Machine-learning estimates, not calculations

alpha-quartz silica, complex of substitutional F on the O site and substitutional S on the O site (F_O–S_O) / ML-estimated HSE / binding energy of the complex (neutral defects, positive if bound) 0.53 eV
α-quartz germanium dioxide (P3121, #152), complex of substitutional Zr on the Ge site and the O vacancy (Zr_Ge–V_O) / ML-predicted HSE (remark: shallow levels aren't counted) / charge-state transition level (2+/0) referenced to the VBM 3.15 eV
wurtzite BeO (P63mc), As on Be's site next to Zr on Be's site / surrogate HSE / binding energy of the complex ((As_Be-Zr_Be) (q = +3) from As_Be (q = +1) + Zr_Be (q = +2), positive if bound) -1.23 eV
4H-silicon carbide, complex of K in an interstitial position and N in an interstitial position (K_i–N_i) / ML-estimated HSE (remark: shallow levels aren't counted) / charge-state transition level (+/0) under the CBM 1.85 eV
2H-aluminum nitride, complex of Be in an interstitial position and K in an interstitial position (Be_i–K_i) / surrogate HSE / binding energy of the complex (Fermi energy at the conduction band edge, positive if bound) 0.76 eV
zincblende aluminum arsenide, complex of substitutional N on the As site and substitutional P on the Al site (N_As–P_Al) / estimated HSE / binding energy of the complex ((N_As-P_Al) (q = 0) from N_As (q = 0) + P_Al (q = 0), positive if bound) 0.88 eV
β-silicon nitride, complex of substitutional Ga on the N site and substitutional O on the N site (Ga_N–O_N) / ML-predicted HSE (remark: shallow levels aren't counted) / charge-state transition level (2+/+) referenced to the VBM 1.16 eV
alpha-alumina, complex of substitutional Be on the Al site and substitutional C on the Al site (Be_Al–C_Al) / ML-HSE (remark: shallow levels aren't counted) / charge-state transition level (+/0) referenced to the VBM 1.28 eV
zincblende zinc sulfide (F-43m, #216), Lu hopping between interstitial positions, q=+3 / ML-predicted r²SCAN / migration barrier 1.42 eV
monoclinic gallium oxide, complex of substitutional S on the O site and C in an interstitial position (S_O–C_i) / ML-estimated HSE (remark: shallow levels aren't counted) / charge-state transition level (2+/+) referenced to the VBM 2.45 eV
anatase titanium dioxide (I41/amd, #141), complex of substitutional La on the Ti site and C in an interstitial position (La_Ti–C_i) / ML-estimated HSE / binding energy of the complex ((La_Ti-C_i) (q = +1) from La_Ti (q = -1) + C_i (q = +2), positive if bound) 0.47 eV
diamond-cubic silicon (Fd-3m, #227), Sc hopping between interstitial positions, q=+3 / ML-r²SCAN / migration barrier 1.41 eV
bixbyite indium oxide, complex of substitutional Hf on the In site and the O vacancy (Hf_In–V_O) / estimated HSE / binding energy of the complex (Fermi energy at the conduction band edge, positive if bound) -0.56 eV
romarchite (tin monoxide), complex of substitutional Ga on the Sn site and substitutional Ti on the Sn site (Ga_Sn–Ti_Sn) / estimated HSE / binding energy of the complex ((Ga_Sn-Ti_Sn) (q = +1) from Ga_Sn (q = +1) + Ti_Sn (q = 0), positive if bound) -0.01 eV
cubic yttrium oxide, complex of substitutional B on the Y site and substitutional Ge on the Y site (B_Y–Ge_Y) / estimated HSE (remark: shallow levels aren't counted) / charge-state transition level (+/-) under the CBM 2.02 eV
rhombohedral perovskite lanthanum aluminate, complex of substitutional C on the O site and the La vacancy (C_O–V_La) / ML-estimated HSE (remark: shallow levels aren't counted) / charge-state transition level (4-/5-) under the CBM 1.3 eV